Surrogate-model predictions

hexagonal lanthanum sesquioxide, vacancy-mediated tellurium diffusion on the oxygen sublattice, q=0 by surrogate hybrid DFT (HSE06) => migration barrier 3.3 eV